Within ML-r2SCAN+rVV10, Ba3SbN(100) (Pnma) covered by Sc2Se3(001) (remark: this method failed a lab check) is found to have a work of separation (WoS) of 1.08 J/m2.